# Values estimated by a neural network

the Sn(100)/Sr-terminated orthorhombic perovskite-structured SrHfO3(010) interface was studied in ML-r2SCAN+rVV10 with HSE06 band edges, where its Schottky barrier to the conduction band equals 2.17 eV.